Surrogate-model predictions

baddeleyite-type HfO2, lutetium replacing a hafnium atom paired with a vacancy on the hafnium site / estimated HSE06 (remark: shallow levels aren't counted) / E(-1/-3) − E_VBM: 2.18 eV
Hf0.5Zr0.5O2 in hafnia's polar orthorhombic form, with Hf and Zr in alternate (001) planes, one F atom in place of a host O atom immediately neighbouring an interstitial Cu atom / surrogate HSE06 (remark: shallow levels aren't counted) / thermodynamic 0/-1 level above the valence band: 5.17 eV